Machine-learning estimates, not calculations

We ran surrogate HSE06 hybrid DFT on a C–Si defect pair (C_Hf–Si_Hf) in ferroelectric orthorhombic HfO₂ (remark: shallow levels aren't counted) and found that its charge-state transition level (2−/4−) referenced to the VBM is 4.99 eV.